About these data: all values are estimated by a machine-learned model of the named method and are neither calculated nor measured. Some random noise has been added.

The surrogate r2SCAN+rVV10 number for the relaxed separation work (lower of the values for leaving the impurity on the film or on the substrate) of the Ru(0001)/LaAlO3(10-10) (rhombohedral perovskite structure) stack with 5.0 atoms of C per square nanometre between the layers (remark: this method failed a lab check: a work of adhesion's change between two substrates) is 1.3 J/m2.
For a system consisting of a monovacancy with one C and two Se substituted in its first shell in Ge (Fd-3m), the surrogate HSE06 cluster binding energy (isolated neutral vacancy and dopants minus the neutral cluster) is about 4.76 eV.
For a system consisting of an extra Cu atom between lattice sites as a nearest neighbour of Se on the Ge sublattice in germanium, the surrogate HSE06 neutral-pair binding energy is about 0.7 eV.
Question: For Mg substituting for Si directly beside substitutional Na on the Ge site in SiGe, ordered as zinc blende (the real alloy is random) (remark: all defects neutral), what is the binding energy in surrogate HSE06? Answer: about 1.9 eV.
What does surrogate r2SCAN+rVV10 give for the work of separation of the interface between Co(0001) and corundum-type In2O3(01-12) containing B at 0.57 monolayer coverage (remark: this method failed a lab check: a work of adhesion's change between two substrates)? about 2.1 J/m².
Next is a complex of Y at a site normally held by Zn and an interstitial Cr atom at nearest-neighbour separation in ZnS (F-43m), where surrogate HSE06 puts the binding energy (energy released when two neutral defects form a neutral pair) at about 0.7 eV.
The surrogate r2SCAN+rVV10 prediction for the relaxed work of adhesion of an interface holding 4.1 atoms/nm² of N between Ga(010) and Sr-ended cubic perovskite-type SrVO3(001) (remark: this method has passed no lab check, and failed one on pairs that react) is about 0.90 J/m².
If you need the work of adhesion (energy per area to part the interface into relaxed surfaces, leaving the impurity where the energy is lower) for the Fe(110)/rock salt-type NaCl(110) interface after the addition of an amount of O equivalent to 0.58 ML (remark: this method failed a lab check: a work of adhesion's change between two substrates), surrogate r2SCAN+rVV10 gives 0.44 J/m2.
We report the surrogate r2SCAN+rVV10 film-substrate work of separation (including relaxation, with the impurity remaining on the surface where it is more stable) for the Bi(0001)/MoSi2(101) (molybdenum disilicide structure) interface after the addition of S at a coverage of 2.00 ML (remark: this method has passed no lab check, and failed one on pairs that react) as 0.46 J/m².
Our surrogate r2SCAN estimate of the impurity-modified work of separation for the interface between Ag(111) and W-ended tungsten carbide-type WC(0001) containing an amount of Cl equivalent to 0.43 ML (remark: not checked against measurements) is 0.21 J/m2.
Estimated interfacial work of separation (both surfaces relaxed, impurity retained by the one that binds it more strongly) for Mg(0001) deposited over Cl at 5.8 atoms per nm² on TiC(001) (rock salt structure) (remark: this method has passed no lab check, and failed one on pairs that react) (surrogate r2SCAN+rVV10): 0.89 J/m².
